A fitted model's guesses for possibly hypothetical materials:

[ML-DFT (r2SCAN)] Al₄Ga₂Te₃SeS₃ [#8]: incompressibility = 21.6 GPa
[ML-r²SCAN+rVV10] film of rhenium(0001) on lithium chloride (001) (remark: this method failed a lab check): work of separation (WoS) = 0.45 J/m2
[ML-hybrid DFT (HSE06)] InAl₄As₅ [#82]: estimated Eg = 2.17 eV
[ML-DFT (r2SCAN)] DyFeB₄ [#55]: resistivity ρ at 300 K = 38.8 μΩ cm